Machine-learning estimates for real and hypothetical materials

| Formula | Theory | Remark | Work of separation W_sep [J/m^2] |
|---|---|---|---|
| interface between In(101) and Mo-terminated A15-structured Mo3Si(001) | ML-r2SCAN+rVV10 | this method failed a lab check | 2.5 |